At the ML-r2SCAN+rVV10 level, Ca(111) on MgO(110) (rock salt structure) (remark: this method failed a lab check) shows a separation work of 1.80 J/m^2.